## Co<sub>2</sub>MoHf<sub>3</sub>O<sub>12</sub> in No. 1
ML-r²SCAN+U results
normalized volume derivative of the magnetic moment, (V/M)(dM/dV): 0.19